ML estimates for materials that may not exist:

We ran ML-r2SCAN+rVV10 on SiBiTe (space group P21/c) and found that its lattice contribution to the thermal conductivity at room temperature (directional average, single isotope per element, r2SCAN + BTE) is 1.69 W m⁻¹ K⁻¹.
When Ra4ZrRu3O12 (space group R-3m) (temperature: 300) is calculated with ML-r2SCAN, the lattice contribution to the thermal conductivity at room temperature (directional average, single isotope per element, r2SCAN + BTE) is 2.99 W m⁻¹ K⁻¹.
We ran ML-r2SCAN on double perovskite Ca2CoTaO6 (at 300 K) and found that its κ_lat without phonon-isotope scattering is 7.9 W m⁻¹ K⁻¹.
We ran ML-r2SCAN on Eu2Si2S7 (space group C2/m) (temperature: 300) and found that its lattice contribution to the thermal conductivity at room temperature (directional average, single isotope per element, r2SCAN + BTE) is 2.17 W m⁻¹ K⁻¹.
When Rb5Na5Se8O12 (space group R3m) is calculated with ML-r2SCAN, the lattice contribution to the thermal conductivity at room temperature (directional average, single isotope per element, r2SCAN + BTE) is 0.55 W m⁻¹ K⁻¹.
When Au3InS6 (space group P-1) (temperature: 300) is calculated with ML-r2SCAN+rVV10, the lattice contribution to the thermal conductivity at room temperature (directional average, single isotope per element, r2SCAN + BTE) is 4.9 W m⁻¹ K⁻¹.
We ran ML-r2SCAN+rVV10 on CdBe3S4 (space group Pbca) (temperature: 300) and found that its lattice contribution to the thermal conductivity at room temperature (directional average, single isotope per element, r2SCAN + BTE) is 10.4 W m⁻¹ K⁻¹.
We ran ML-r2SCAN on Gd2Zr3GeO11 (space group R32) and found that its lattice contribution to the thermal conductivity at room temperature (directional average, single isotope per element, r2SCAN + BTE) is 1.94 W m⁻¹ K⁻¹.
We ran ML-r2SCAN on Tm2SiO5 (space group P21/c) (at 300 K) and found that its κ_lat without phonon-isotope scattering is 3.19 W m⁻¹ K⁻¹.
We ran ML-r2SCAN on K2ZnSe3O5 (space group C2/c) (at 300 K) and found that its κ_lat without phonon-isotope scattering is 0.74 W m⁻¹ K⁻¹.
We ran ML-r2SCAN on Ca2BN2F (space group Pnma) (at 300 K) and found that its κ_lat without phonon-isotope scattering is 4.5 W m⁻¹ K⁻¹.
We ran ML-r2SCAN on Cd6In3Sb3Te2Se4 (space group P-1) and found that its lattice contribution to the thermal conductivity at room temperature (directional average, single isotope per element, r2SCAN + BTE) is 2.35 W m⁻¹ K⁻¹.
When Rb2NaYF6 (space group Fm-3m) (at 300 K) is calculated with ML-r2SCAN, the κ_lat without phonon-isotope scattering is 1.11 W m⁻¹ K⁻¹.
When BaTe2 (space group C2/c) (temperature: 300) is calculated with ML-r2SCAN+rVV10, the lattice contribution to the thermal conductivity at room temperature (directional average, single isotope per element, r2SCAN + BTE) is 1.28 W m⁻¹ K⁻¹.
We ran ML-r2SCAN on CsLiWSe4 (space group P3121) and found that its lattice contribution to the thermal conductivity at room temperature (directional average, single isotope per element, r2SCAN + BTE) is 0.43 W m⁻¹ K⁻¹.
We ran ML-r2SCAN on Y3Sc3Al2B4O18 (space group R-3) (at 300 K) and found that its κ_lat without phonon-isotope scattering is 5.5 W m⁻¹ K⁻¹.